Estimates, from a fitted model

ML-estimated highest phonon frequency [cm⁻¹]
Cu1 F2 O2 Sr2: 529
Ba0.98Zn0.02Se: 124
B5 Gd1 O15 Te2: 1356
Fe1 Nd1 Sb1 Se1: 232
ClH4IO4: 2930
C1 O1 Rb1 S1: 1774
Ba1 C1 F1 O3 Rb1: 1445
Pb0.97Cd0.03Te: 34.4